Compound & Functional & Remark & Young's modulus of elasticity [GPa] \\
\hline
B25.9Mg9.7Si2.4P2.4O59.5 glass & ML-r2SCAN+rVV10 & a learned potential made the glass & 54 \\
Si23.3La9.7Ba2.9O64.1 glass & ML-r2SCAN+rVV10 & a learned potential made the glass & 67 \\
Y12.2Ti9.4Ta8.3Sc4.9O65.2 glass & ML-r2SCAN+rVV10 & a learned potential made the glass & 116 \\
GeAsSb glass (atomic ratio Ge:As:Sb = 20:15:65) & ML-r2SCAN+rVV10 & a learned potential made the glass & 36.9 \\
Bi33.7Pb7.9O58.4 glass & ML-r2SCAN+rVV10 & a learned potential made the glass & 33.9 \\
amorphous Ta71Zr17Si8Al4 oxide & ML-r2SCAN+rVV10 & a learned potential made the glass & 94 \\
Si26.5Y12.2Al3.4O20.8N37.1 glass & ML-r2SCAN+rVV10 & a learned potential made the glass & 156 \\
Si19.2Ge8.9Al6.2O65.6 glass & ML-r2SCAN+rVV10 & a learned potential made the glass & 64 \\